Neural-network predictions for known or invented materials (not simulated directly).

scandium trialuminide (111) on niobium pentoxide (111) by ML-r2SCAN+rVV10 (remark: this method failed a lab check) -> interfacial work of separation 1.43 J m-2
H2N2OPr2 (P-3m1, No. 164) by ML-GW (G0W0@r2SCAN) (remark: 4f levels left out) -> estimated band gap 4.00 eV
Ni(Ca) alloy at 450 K by ML-DFT (r2SCAN) -> grain-boundary segregation free energy ΔG_seg -1.64 eV
Rh6RuSi4Zn (P-43m, No. 215), (111)-oriented surface by ML-RPBE -> energy of oxygen adsorption with the revised Perdew–Burke–Ernzerhof (RPBE) functional 0.31 eV
glassy Si0.54B0.29Ta0.17O1.23N0.48 by ML-r2SCAN+rVV10 (remark: a learned potential made the glass) -> E_form -2.27 eV per atom
NbSb (I41md, No. 109), Sb and Nb on each other's sites, charge: 0 by ML-DFT (r2SCAN) -> formation energy of a close antisite pair 5.04 eV
B32Co3Mn10Si (P2/c, No. 13) by ML-DFT (r2SCAN) -> electrical resistivity at 300 K 41.6 uOhm cm
glassy Y2O3–TiO2–SiO2 (23.5 mol% Y2O3, 42 mol% TiO2, 34.6 mol% SiO2) by an ML model of a learned potential -> density (d) 4.14 g cm⁻³
glassy SiO2–CaO–B2O3 (57.1 mol% SiO2, 28.6 mol% CaO, 14.3 mol% B2O3) by ML-DFT (r2SCAN) (remark: a learned potential made the glass) -> static dielectric constant 6.12
monolayer ZrSe3 on TiN(100) by ML-r2SCAN+rVV10 -> Wad (unrelaxed) 1.37 J m-2
BaPbHf2Se6 (Pmn21) by ML-HSEsol -> static dielectric constant κ 47.7
Fe4NiS8V (R3m, No. 160), Fe and V on each other's sites, charge: 0 by ML-DFT (r2SCAN) -> formation energy of a close antisite pair 0.08 eV